Task: estimate the ML-r2SCAN+rVV10 with HSE06 band edges result for the Pb(111)/orthorhombic perovskite-type LaScO3(001) interface.
Answer: n-type SBH 2.47 eV

Q: What does ML-r2SCAN+rVV10 with HSE06 band edges give for the CuAu(101)/orthorhombic perovskite-type NaTaO3(010) interface?
A: The n-type SBH is 0.88 eV.